ML-r2SCAN predicts that BZrSiON glass (32.1 at.% B, 6.1 at.% Zr, 2.4 at.% Si, 47.5 at.% O and 11.9 at.% N) (remark: a learned potential made the glass) has a static dielectric constant of 6.06.

an ML model of the study of adsorption in HSE06+D4 (starting from r2SCAN's structures) predicts that the (101) facet of SrMg intermetallic (#62) has an adsorption energy of H by HSE06+D4 of -0.75 eV.

an ML model of the study of adsorption in HSE06 (starting from r2SCAN's structures) predicts that the (011) facet of YNiIr intermetallic (#74) has an adsorption energy of CO by HSE06 of -3.02 eV.

ML-r2SCAN+U gives Fr2LiCoF6 (I4mm) a mean electron effective mass of 48 m_e.

ML-RPBE predicts that the (0001) facet of V2Ta3Al intermetallic (#194) has an adsorption energy of S by RPBE of -3.02 eV.

ML-r2SCAN+rVV10 with HSE06 band edges predicts that the Rh(001)/AlPO4(10−12) (berlinite structure) interface has an electron barrier of 3.21 eV.

ML-r2SCAN gives CaTi glass (atomic ratio Ca:Ti = 60:40) (remark: a learned potential made the glass; the modulus is about 15% above a fully relaxed glass's) a Young's modulus of 23.9 GPa.

ML-HSE06 gives Na4YO4 (P-1) an electronic permittivity of 2.71.